All values below are estimates from a machine-learned model of what the named method would give, not calculations or measurements. Some random noise has been added.

With estimated HSE, the binding energy of the added interstitial for interstitial Cu bound to a monovacancy with two Te substituted in its first shell in diamond cubic Si (Fd-3m) (remark: all defects neutral) is 2.9 eV.
If you need the segregation energy (negative when the best interface site is more stable than a site inside the semiconductor) for substitutional B at the junction of NbSi2 (CrSi2 type) and SiGe (001) (remark: an idealized interface), estimated r²SCAN gives about -0.44 eV.
In the case of a defect pair of a substitutional Ti impurity and a substitutional Ca impurity in diamond-cubic germanium (Fd3̄m), the pairing energy for neutral pair from neutral constituents (positive if bound) from estimated HSE is 2.0 eV.
With the estimated HSE functional, the binding energy of the complex (neutral pair from neutral constituents, positive = bound) for a pair made of the manganese interstitial and an antimony substitutional on oxygen in zinc monoxide works out to 2.68 eV.
For N-terminated TaN (11-21) (ε-TaN type) covered first with Cr impurities at 3.8e14 cm⁻² and then with Ni (001) (remark: this method has passed no lab check, and failed one on pairs that react), the work of separation (relaxed, with the impurity staying on whichever surface gives the lower energy) at the estimated r²SCAN+rVV10 level of theory is 3.4 J/m^2.
Estimated r²SCAN puts the segregation energy (negative when the best interface site is more stable than a site inside the semiconductor) for a substitutional In atom at an interface site in the ScIn3/SiGe (001) stack (remark: an idealized interface) at -1.2 eV.
The estimated r²SCAN prediction for the interface segregation energy (lowest-energy interface site minus semiconductor bulk site) of a substitutional Te atom at the interface that Si (001) forms with TiSe (remark: an idealized interface) is about -2.71 eV.
With estimated r²SCAN+rVV10, the relaxed film-substrate work of separation for RuAl (110) in contact with CrB-type TaB (111) across an interface containing an amount of Al equivalent to 0.88 ML (remark: this method has passed no lab check, and failed one on pairs that react) is about 3.9 J/m^2.
System: a pair made of a zirconium vacancy and carbon on the oxygen site in zircon-type ZrSiO$_4$; functional: estimated HSE; pair binding energy (neutral pair from neutral constituents, energy cost of separating the pair): about 6.0 eV.
For a complex of a N dopant on a S site and interstitial Nb in zinc-blende ZnS (F-43m), the binding energy (positive if they attract) (between neutral defects) at the estimated HSE level of theory is about 4.3 eV.
Turning to an extra O atom between lattice sites at the interface that SiGe (001) forms with Yb3Si5 (remark: an idealized interface), the estimated r²SCAN segregation energy (minimum dopant energy over interface sites minus its energy within the semiconductor) amounts to -1.5 eV.
Estimated r²SCAN puts the relaxed work of adhesion for Ag (111) on Ca-terminated orthorhombic perovskite-type CaTiO3 (010) with F at 11.2 atoms per nm² between them (remark: not checked against measurements) at 1.4 J/m^2.
